Estimates, from a fitted model

ML-estimated Young modulus [gigapascals]
C2 Ce1 O2 = 86
C1 Ge1 Zr2 = 233
C5 Hf1 Mo1 Nb1 Ti1 V1 = 458
ZrSe0.094C0.846 = 346
Al12 Cr4 Gd5 Mg5 Sn6 = 124
PtSiO4 = 184
VNbW = 182
yttrium zirconate = 233
C5 Co1 Nb1 Ta1 Ti1 Y1 (Fm-3m, No. 225) = 352
NbSbMoC3 = 286
Al1 C4 Hf6 Tl1 = 273
Cr<sub>0.71</sub>Pd<sub>0.29</sub> = 197
Bi1 Cu1 K1 O8 P2 = 74
Pb<sub>0.93</sub>Sr<sub>0.07</sub>Se = 67
Ba3 Se7 Zr2 = 65
Fe3 In1 N1 = 243
Ti<sub>0.85</sub>In<sub>0.15</sub> = 127
Ti<sub>0.18</sub>Nb<sub>0.18</sub>Ta<sub>0.43</sub>V<sub>0.21</sub>C (Fm-3m, No. 225) = 502
Ca3 Co3 Sn4 = 87
C5 Hf1 Li1 Nb1 Ta1 Zr1 (Fm-3m, No. 225) = 383
Ti<sub>2</sub>P<sub>0.5</sub>As<sub>0.5</sub>N = 271
Ca5 Co2 O4 (P4/ncc, No. 130) = 93
As12 Ca4 La1 = 73
Al3 Cs5 Se7 = 19.5